Sr2MgBiSb (Cmc21), Fe on Mg's site
functional: ML-r²SCAN+rVV10 with HSE06 band edges
remark: further charges may be stable
transition level above valence band (0/-1): 0.96 eV